Machine-learning estimates, not calculations

We ran estimated r²SCAN+rVV10 on NbAu2 (10-10) deposited on PbTe (100) (remark: this method failed a lab check: work of separation) and found that its ideal work of separation (W_sep) is 2.17 J m⁻².

We ran estimated r²SCAN+rVV10 on Fd-3m YRh2(111) on R-3m Ti5Al2C3(0001) and found that its ideal work of separation (W_sep) is 3.82 J m⁻².